Estimated by a model fitted to DFT

## zinc-blende CdTe, S_Te-V_Te pair, q = 0
estimated r2SCAN results
migration barrier: 1.59 eV

## wurtzite BeO, +1 state of Ta(Be) diffusing via V(Be)
ML-HSE06 results
hopping barrier for long-range diffusion: 2.67 eV

## SiC (space group P63mc), In atom at an interstitial site, q = +3, 4H
ML-estimated r2SCAN results
long-range migration barrier: 2.22 eV

## α-Al2O3, +1 state of the Re_Al-V_Al pair
ML-predicted HSE06 results
hopping barrier for long-range diffusion: 3.11 eV

## ZnSe (space group F-43m), vacancy-mediated Nb_Zn (V_Zn partner), q = 0, zinc-blende
ML-r2SCAN results
migration barrier: 1.68 eV

## monoclinic HfO2, Ru_int in the +2 charge state
ML-predicted r2SCAN results
migration barrier: 3.8 eV

## ZnO (space group P63mc), diffusing Te interstitials, q = +4, wurtzite
ML-predicted r2SCAN results
migration barrier: 1.5 eV

## TiO2, +1 state of As substituting O and migrating via a O vacancy, rutile
ML-estimated r2SCAN results
energy barrier for diffusion (excluding formation): 1.81 eV

## GeO2, Ag_i in the +2 charge state, α-quartz
estimated HSE06 results
migration barrier: 0.24 eV